Output of a DFT surrogate for real and hypothetical materials (not calculations)

Within ML-DFT (r2SCAN), amorphous GaTiOxNy (Ga:Ti = 90:10, O:N = 91:9) (remark: a learned potential made the glass) is found to have an energy of formation (E_form) of -2.18 eV per atom.
K3TbSi2O7 (11-22) [P63/mcm, No. 193] was studied in ML-DFT (r2SCAN), where its surface energy per unit area equals 1.02 J m⁻².
Within ML-DFT (r2SCAN), Mg25SnSe27 [Cm, No. 8] is found to have a compression modulus of 47.9 GPa.
BaCuPd2F8 [P-1] was studied in ML-DFT (r2SCAN), where its ε_inf equals 3.16.
Ta in Ni at 550 K was studied in ML-DFT (r2SCAN), where its ΔG_seg (bulk → GB) equals -0.51 eV.
In0.25Al0.75N/In0.1875Al0.8125N on GaN(0001) was studied in ML-HSE06 + spin-orbit coupling (remark: this method failed a lab check), where its ΔEv (In0.25Al0.75N relative to In0.1875Al0.8125N) equals 0.11 eV.
amorphous La47Si42Ta11 oxide was studied in an ML model of a learned potential, where its density equals 5.06 g/cm³.
a Ca3Ta electrode on amorphous Al2O3 was studied in ML-DFT (r2SCAN) (remark: a learned potential made the glass), where its work per unit area to separate the interface without relaxation equals 2.85 J m⁻².